Estimates for ideal, clean interfaces

With ML-r2SCAN+rVV10, we obtain for I4/mcm TiSb2(112) on P3221 SiO2(10-10) (remark: this method failed a lab check: work of separation) a work of interfacial separation of 2.2 J/m2.